Estimates for ideal, clean interfaces

formula	functional	remark	work of separation [J/m2]
tetragonal Mo5Si3(100) on a tetragonal BaS3(001) substrate	ML-predicted r²SCAN+rVV10	this method failed a lab check: work of separation	2.58
cubic Rh(110) on a hexagonal C(0001) substrate	ML-predicted r²SCAN+rVV10	-	1.09
tetragonal MoO2(100) on a cubic CoAl(100) substrate	ML-predicted r²SCAN+rVV10	-	3.21
P21/c MoO2(10-1) on P-3m1 CaMg2As2(0001)	ML-predicted r²SCAN+rVV10	this method failed a lab check: work of separation	0.99
cubic Nb3Al2C(110) on a cubic AcH2(110) substrate	ML-predicted r²SCAN+rVV10	-	1.92
orthorhombic RbO(011) on a rhombohedral NaNO3(10-11) substrate	ML-predicted r²SCAN+rVV10	-	0.47
cubic Pd(110) on a tetragonal Ti2N(111) substrate	ML-predicted r²SCAN+rVV10	-	4.81
P42/mnm MoO2(101) on Cmcm Zr3AlN(001)	ML-predicted r²SCAN+rVV10	-	3.25
tetragonal Sn(100) on a cubic IrAs3(110) substrate	ML-predicted r²SCAN+rVV10	this method failed a lab check: work of separation	1.63
hexagonal V2GaC(10-10) on a cubic MgPd(110) substrate	ML-predicted r²SCAN+rVV10	-	1.61
P21/c Pd7Se2(001) on Fm-3m MnSe(100)	ML-predicted r²SCAN+rVV10	this method failed a lab check: work of separation	1.46
Pnnm Pd2B(010) on P3221 SiO2(10-10)	ML-predicted r²SCAN+rVV10	this method failed a lab check: work of separation	2.13
Fm-3m LaSe(100) on Fd-3m HfMo2(110)	ML-predicted r²SCAN+rVV10	-	1.94
cubic Ta(110) on a tetragonal Ta4N5(100) substrate	ML-predicted r²SCAN+rVV10	-	4.03
Pmc21 AlGaN2(010) [wurtzite (10-10)] on Fdd2 Ba3P4(010)	ML-predicted r²SCAN+rVV10	-	1.07
cubic InP(100) on a monoclinic BiSe2(100) substrate	ML-predicted r²SCAN+rVV10	-	1.63